None of the values below was calculated or measured; each is a machine-learned estimate of what the named method would yield. Some random noise has been added.

As for an Al–Co defect pair (Al_i–Co_i) in monoclinic Ga2O3, the binding energy of the complex for neutral pair from neutral constituents (positive = bound) with surrogate HSE06 comes out at -0.2 eV.
As for a defect pair of zinc in an interstitial position and manganese on a lattice site in Si-I, the binding energy (positive if they attract) (between neutral defects) with surrogate HSE06 comes out at 2.0 eV.
Our surrogate r2SCAN estimate of the relaxed work of separation (impurity left on the energetically preferred surface) for Cu (001) deposited over 12.9 atoms of S per square nanometre on HfSiO4 (101) (remark: not checked against measurements) is 0.5 J m⁻².
For Nb (110) bonded to MgTiO3 (10-14) with Mn at a dose of 1.1e15 cm^-2 in between (remark: this method failed a lab check: a work of adhesion's change between two substrates), surrogate r²SCAN+rVV10 gives the relaxed interfacial work of separation as 2.04 J m⁻².
With exchange and correlation described by surrogate r²SCAN+rVV10, the relaxed film-substrate work of separation for Ag (111)/Hf-ended HfB2 (0001) with 0.56 ML of B between film and substrate (remark: this method has passed no lab check, and failed one on pairs that react) is 2.8 J m⁻².
Note on a platinum interstitial defect complexed with a tantalum-for-zirconium substitution in monoclinic zirconium oxide (P2₁/c): E_bind (positive = bound) for neutral defects with surrogate HSE06 is -0.1 eV.
With exchange and correlation described by surrogate HSE06, the association energy for neutral pair from neutral constituents (energy released on pairing) for N on O's site next to Sr on Al's site in rhombohedral LaAlO3 (R-3c) is about -0.03 eV.
Checked the surrogate r2SCAN interfacial dopant segregation energy for Te substituting for Si at the VGe2 (CrSi2 type)/Si (001) interface (remark: an idealized interface) and got -2.1 eV.
